Estimated by a model fitted to DFT

α-Al2O3, one In atom in place of a host Al atom and the Hf_Al substitutional defect side by side; ML-estimated HSE06; binding energy of the neutral pair: 0.44 eV
wurtzite GaN, In on the Ga site paired with interstitial Ni; estimated HSE06; pair binding energy at total charge +1: 0.05 eV
zinc-blende GaAs (F-43m), Sr on the Ga sublattice paired with Mo at a site normally held by Ga at nearest-neighbour distance; ML-HSE06; energy released by the reaction Mo_Ga(0) + Sr_Ga(-1) → Mo_Ga–Sr_Ga(-1): 0.16 eV
B4 ZnO, single Na atom replacing Zn immediately neighbouring Sc on the Zn sublattice; ML-estimated HSE06; binding energy (attraction positive) for Na_Zn(-1) + Sc_Zn(+1) → Na_Zn–Sc_Zn(0): 0.55 eV
monoclinic HfO2, V_Hf-O_i complex; ML-HSE06; pair binding energy (v_Hf(-2) + O_i(0) → v_Hf–O_i(-2)): 2.07 eV
wurtzite AlN, As at a site normally held by N immediately neighbouring Be occupying one Al site; ML-predicted HSE06; reaction energy gain for As_N(+1) + Be_Al(-1) → As_N–Be_Al(0): 1.66 eV
β-Ga2O3, Sc on Ga's site next to Ti on Ga's site; surrogate HSE06; charge-neutral pair binding energy: 0.05 eV
HfSiO4 (I41/amd), As substituting for Si and a single Al atom replacing Si side by side; ML-predicted HSE06; binding energy (positive if they attract) (Fermi level at the valence band's top): -0.11 eV
4H-SiC (P63mc), vacant Si site paired with a K_i interstitial; estimated HSE06; energy lowering upon pairing, v_Si(-3) + K_i(+1) → v_Si–K_i(-2): 3.38 eV
hexagonal La2O3, complex of the C_La substitutional defect and Y substituting for La at nearest-neighbour separation; ML-HSE06; complex binding energy for total charge -3: 0.33 eV
InGaZnO4 (P2/m), substitutional Hf on the Ga site immediately neighbouring the Sn-on-Zn substitution, an ordered alloy; surrogate HSE06; complex binding energy, Hf_Ga(+1) + Sn_Zn(+1) + e⁻ → Hf_Ga–Sn_Zn(+1): -0.15 eV
boron nitride (F-43m, No. 216), defect pair of a substitutional Al impurity at the B site and interstitial vanadium; ML-predicted HSE06 hybrid DFT; binding energy (energy released on pairing) for neutral defects: 0.69 eV